Task: estimate the ML-DFT-r2SCAN result for F8 Na2 Sr1 (space group #97).
Answer: ε(0) 7.7

Q: What does ML-r2SCAN and r2SCAN+rVV10 give for ordered CdTe<sub>0.25</sub>Se<sub>0.75</sub> (space group #25)?
A: The ε(0) is 10.3.

Q: What does ML-DFT-r2SCAN give for Ge2Te6P4H18Pt5 (space group P3m1)?
A: The ε(0) is 10.6.

Task: estimate the ML-HSEsol result for Bi1 Ga3 H3 P3 (space group #36).
Answer: ε(0) 12.3